{"compound": "monoclinic Sr2Sn3O8", "space_group": "C2/m", "method": "ML-r²SCAN", "valence-band hole effective mass [m_e]": 4.5}
{"compound": "orthorhombic Ba4MgTeO8", "space_group": "Cmmm", "system": "temperature: 300", "method": "ML-r2SCAN+rVV10", "κL (avg., isotopically pure, 300 K, r2SCAN-BTE) [W/(m·K)]": 4.7}
{"compound": "76.5HfO2-11.1Ta2O5-8La2O3-4.3Sc2O3 glass (mol%)", "method": "ML-r2SCAN+rVV10", "remark": "a learned potential made the glass", "elastic modulus (E) [GPa]": 127}
{"compound": "rhombohedral PbPa2O7", "space_group": "R-3m", "method": "ML-HSE", "estimated E_gap [eV]": 2.83}
{"compound": "hexagonal Pt3Ag3Ga", "space_group": "P-6m2", "method": "ML-r²SCAN", "estimated E_gap [eV]": 0.00}
{"compound": "monoclinic RbTlCe2Br8", "space_group": "P2/m", "method": "ML-r2SCAN+rVV10", "formation energy from the elements [eV/atom]": -1.91}
{"compound": "Pd(110) contact to PbI2 monolayer", "method": "ML-r2SCAN+rVV10", "unrelaxed W_sep [J m⁻²]": 1.54}
{"compound": "P21 HfZrO4(001) [ferroelectric hafnia (100)] on P63mc BeO(11-20), fit 2", "method": "ML-r2SCAN+rVV10 with HSE06 band edges", "ΔEv (HfZrO4 relative to BeO) [eV]": 0.30}